Estimated by a model fitted to DFT

## orthorhombic CuSe2(001) on a monoclinic Ni5Ge3(100) substrate
estimated r2SCAN+rVV10 results
work of separation: 2.17 J/m²

## cubic Pd3Sn(100) on a tetragonal FePt(101) substrate
estimated r2SCAN+rVV10 results
work of separation: 3.54 J/m²

## Fm-3m NdSb(100) on Fm-3m NdSe(100)
estimated r2SCAN+rVV10 results
work of separation: 0.88 J/m²

## orthorhombic Ba2ZnAs2(010) on a cubic antiperovskite Ca3PN(100) substrate
estimated r2SCAN+rVV10 results
work of separation: 0.75 J/m²

## KCl(001)/Co(0001) interface
estimated r2SCAN+rVV10 results
remark: this method failed a lab check: a work of adhesion's change between two substrates
work of separation: 0.46 J/m²

## P-3m1 SrMg2Sb2(10-11) on P42/mmc PtS(110)
estimated r2SCAN+rVV10 results
work of separation: 1.4 J/m²

## orthorhombic Ca2SnO4(010) on an orthorhombic YCuS2(100) substrate
estimated r2SCAN+rVV10 results
work of separation: 0.99 J/m²

## trigonal ZrTe2(0001) on a tetragonal Nb5Te4(100) substrate
estimated r2SCAN+rVV10 results
work of separation: 0.19 J/m²